Estimates, from a fitted model

For each compound: ML-estimated band gap [eV]; ML-estimated static dielectric constant
CsSrLaTe$_{3}$ is 2.54 10.7
S0.96PbSe0.04 is 0.43 223
C2/c Ag$_{2}$Hg$_{3}$S$_{4}$ is 1.90 15.2
Cu$_{3}$ISb$_{6}$Se$_{10}$ is 0.98 39.6
C$_{6}$N$_{4}$O$_{5}$Br$_{2}$ is 4.27 3.49
I$\bar{4}$ AgBiSiSe$_{4}$ is 1.28 29.4
Ba$_{0.65}$Sr$_{0.35}$Si$_{2}$ is 1.23 18.3
K$_{2}$La$_{0.4}$Gd$_{1.6}$Sb$_{2}$Se$_{9}$ is 1.27 18.5
chromium(III) hydride is 2.46 13.3
Zn0.49Cd0.51O is 2.74 11.2
Sm$_{0.32}$Gd$_{0.68}$VS$_{4}$ is 1.47 13.9
SrGeN2 is 3.36 14.9
Rb2MgN12 is 5.10 5.5
Cs$_{2}$Ti$_{3}$Ga$_{2}$O$_{10}$ is 3.65 18.1
NaZn$_{2}$BBr$_{2}$O$_{3}$ is 5.88 4.92
Cs$_{6}$ZnSe$_{4}$ is 2.79 7.8